Estimates for ideal, clean interfaces

When a Re(0001) (P63/mmc)/BeO(0001)A (P63mc) stack is calculated with ML-r2SCAN+rVV10 (remark: this method failed a lab check: work of separation), the ideal work of separation is 2.15 J/m^2.
When a LaTe(100) (Fm-3m)/ZnSnSb2(100) (I-42d) stack is calculated with ML-r2SCAN+rVV10 (remark: this method failed a lab check: work of separation), the ideal work of separation is 0.79 J/m^2.
We ran ML-r2SCAN+rVV10 on a Pd3Te2(021) (Cmcm)/Gd2BiO2(001) (I4/mmm) stack and found that its ideal work of separation is 2.45 J/m^2.
We ran ML-r2SCAN+rVV10 on a Bi4O7(010) (P-1)/CdCl2(0001) (R-3m) stack and found that its ideal work of separation is 0.23 J/m^2.
We ran ML-r2SCAN+rVV10 on a Cu2SnTe3(010) (Imm2)/PrSF(001) (P4/nmm) stack (remark: this method failed a lab check: work of separation) and found that its ideal work of separation is 0.33 J/m^2.
When Pnma SrGd2O4(100) on P63mc CdBr2(0001) is calculated with ML-r2SCAN+rVV10, the ideal work of separation is 0.3 J/m^2.
When R-3m KLaO2(0001) on R3m MoS2(0001) is calculated with ML-r2SCAN+rVV10, the ideal work of separation is 0.28 J/m^2.
When a WSi2(001) (I4/mmm)/SiC(100) (F-43m) stack is calculated with ML-r2SCAN+rVV10 (remark: this method failed a lab check: work of separation), the ideal work of separation is 3.91 J/m^2.
We ran ML-r2SCAN+rVV10 on Fm-3m LaS(100) on Pm-3m TiIr3(100) and found that its ideal work of separation is 2.78 J/m^2.
When an Ag3Sn(001) (Pmmn)/HfN(100) (Fm-3m) stack is calculated with ML-r2SCAN+rVV10, the ideal work of separation is 1.73 J/m^2.
When Pm-3m NdCd(110) on I4/mmm Sr2TiO4(001) is calculated with ML-r2SCAN+rVV10 (remark: this method failed a lab check: work of separation), the ideal work of separation is 1.13 J/m^2.
We ran ML-r2SCAN+rVV10 on a Cs2O(0001) (R-3m)/GaPO4(0001) (P3121) stack and found that its ideal work of separation is 1.14 J/m^2.